These calculated values have been blurred a little, so none is exact.

The short answer is that the approximate r2SCAN+rVV10 with HSE06 band edges electron barrier from the lower sheet into the upper for monolayer MgI2 stacked on monolayer WSi2N4 is about 0.3 eV.
With exchange and correlation described by approximate hybrid DFT (HSE06), the binding energy (positive if they attract) (Al_Zn(+1) + O_i(-2) → Al_Zn–O_i(-1)) for a defect pair of an aluminum-on-zinc substitution and the oxygen self-interstitial (Al_Zn–O_i) in IGZO (No. 10, ordered alloy) is 1.53 eV.
If approximate r2SCAN (VASP, relaxed) is used for the In impurity occupying Si site 1 in atomic plane 1 of an amorphous Ti0.62(Si,Ge)0.38 contact to Si0.5Ge0.5 (sample 3, neighbouring atoms: 3 Ti, 2 Ge and 1 Si), the resulting shift of the electron barrier is -0.03 eV.
Method: approximate r2SCAN+rVV10 with HSE06 band edges; property: hole barrier from the lower sheet into the upper; structure: PtTeSe on MoSTe (remark: unreliable, as it has next to no gap; this method failed a lab check: barrier for holes); value: about 0.6 eV.
Modelling an orthorhombic Cr3C(010)/hexagonal AcCl3(10-10) Schottky contact (remark: this method failed a lab check: a barrier's change between two metals on one substrate) with approximate r2SCAN+rVV10 with HSE06 band edges, one finds that the electron barrier is 1.3 eV.
According to approximate HSE06+SOC, the segregation energy from the bulk for substitutional Ga on Si site 3 (1 Ti and 3 Si neighbors) in layer 1 of the a-Ti0.33Si0.67/Si interface (sample 4) equals -1.10 eV.
With the approximate hybrid DFT (HSE06) functional, the metastable transition level above valence band (-2/-3) for a defect pair of an aluminum-on-hafnium substitution and a magnesium-on-hafnium substitution (Al_Hf–Mg_Hf) in baddeleyite-type hafnia works out to 1.96 eV.
With the approximate PBE0 functional, the transition level above valence band (0/-1) for a lanthanum-on-zirconium substitution (La_Zr) in monoclinic zirconium dioxide works out to 0.85 eV.
Based on approximate hybrid DFT (HSE06), the binding energy (positive if they attract) (N_O(0) + H_i(+1) → N_O–H_i(+1)) for a defect pair of a nitrogen-on-oxygen substitution and the hydrogen interstitial (N_O–H_i) in rutile germania is estimated at about -0.08 eV.
Going by approximate dielectric-dependent hybrid+SOC, the electron barrier from the first layer into the second for the interface of NaTa0.5Nb0.5O3 with KNbO3 (substrate: NaTa0.5Nb0.5O3(001)) (remark: this method failed a lab check: barrier for electrons) should be -0.72 eV.
Density functional theory with approximate hybrid DFT (HSE06) puts the binding energy (positive if they attract) (Fermi level at the conduction band's bottom) for a defect pair of a boron-on-silicon substitution and a phosphorus-on-silicon substitution (B_Si–P_Si) in β-silicon carbide at 0.7 eV.
Within the approximate HSE06 (VASP, unrelaxed) approximation, the segregation energy from the bulk for Al substituting for Si in plane 5 (site 3, 4 Si neighbors) at the a-Ti0.50Si0.50/Si interface, wide sample 3 takes the value about -0.69 eV.
With exchange and correlation described by approximate hybrid DFT (HSE06), the migration barrier (along [0 0 1]) for interstitial phosphorus (P_i) diffusion in hafnium orthosilicate (No. 141, zircon-type, singly negative) is about 1.4 eV.
